These calculated values have been blurred a little, so none is exact.

System: B migration by the vacancy mechanism in SiC (P63mc, 4H, on Si's site, paired with a vacancy of Si, charge -2, unpaired electrons: 3); functional: approximate DFT (r2SCAN); barrier to migration along the (0 0 1) plane: 3.89 eV.
Turning to the β-Al0.5In0.25Ga1.25O3–β-Ga1.75Al0.25O3 heterointerface, coherently strained to (001)-oriented β-Ga2O3, the approximate dielectric-dependent hybrid + spin-orbit coupling Ec(β-Al0.25Ga1.75O3) - Ec(β-Al0.5In0.25Ga1.25O3) amounts to about -0.15 eV.
Entry for a pair made of Cl replacing O and Zr replacing Ga in monoclinic Ga2O3: approximate hybrid DFT (HSE06) E_bind (isolated defects minus complex) for neutral defects = -0.57 eV.
We report the approximate r2SCAN+rVV10 with HSE06 band edges barrier height ΦBp for Rh(111) (Fm-3m) on a Lu2SiO5(11-1) (C2/c) substrate (remark: this method failed a lab check: a barrier's change between two metals on one substrate) as about 3.20 eV.
This section concerns a pair made of Zn replacing Al and a H interstitial in alpha-Al2O3, whose E_bind (isolated defects minus complex) for (Zn_Al–H_i)^{2+} formed from Zn_Al^{+} + H_i^{+} in approximate hybrid DFT (HSE06) is -0.01 eV.
For the highest saddle-point energy for solute jumps of Si-vacancy-assisted migration of Si-site Sb in SiC (F-43m, 3C, q = +1, unpaired electrons: 2), approximate DFT (r2SCAN) yields 4.99 eV.
The approximate DFT (r2SCAN) result for the E_bind (isolated defects minus complex) for (C_O–C_O)^{+} formed from C_O^{0} + C_O^{+} of a pair made of C replacing O and C replacing O in alpha-Al2O3 (remark: a level of C_O–C_O may be missing) is 5.10 eV.
The minimum energy found with respect to the nearest pair for charge 0 and defect–defect distance 3.43 Å for a pair made of Ge replacing Al and N replacing O in corundum (Al2O3), according to approximate DFT (r2SCAN), is 0.57 eV.
Evaluating the E_bind (isolated defects minus complex) for neutral defects for a pair made of La replacing Sr and Mg replacing Ti in antiferrodistortive SrTiO3 (remark: sensitive to the host's soft mode; the perfect host can distort, which the reference lacks; the host may rearrange around Mg_Ti(0)) with approximate hybrid DFT (HSE06) gives 1.92 eV.
For a Mg vacancy in MgO, the transition level ε(0/-) measured from the VBM at the approximate DFT (r2SCAN) level of theory is about 0.24 eV.
Approximate DFT (r2SCAN) puts the transition level ε(0/-) measured from the VBM for a fluorine divacancy in fluorite CaF2 at about 7.4 eV.
Evaluating the work of adhesion Wad for rigid separation for a film of Ni3Zr on HfO2 (remark: a learned potential made the glass) with approximate DFT (r2SCAN) gives 3.20 J/m².
